Learned estimates of DFT results for real and hypothetical materials (not calculations):

Calculations on Sr₃ZnNb₂O₉ (P3̄m1) with ML-r2SCAN+U and HSE06 yield an electronic permittivity of 4.29.

Calculations on amorphous Si80Ca20 oxide with ML-r2SCAN+rVV10 (remark: a learned potential made the glass) yield a Young's modulus of 65 GPa.

Calculations on a (101̄4) slab of Ac₃Tl₃Ge₁₀Te₁₂O₆ (R3̄m) with ML-r²SCAN yield a surface energy of 0.31 J/m².

Calculations on a neutral Ti vacancy in SiTiO4 (I41/a) (Ti-rich) with ML-r²SCAN yield a defect formation energy of 14.94 eV.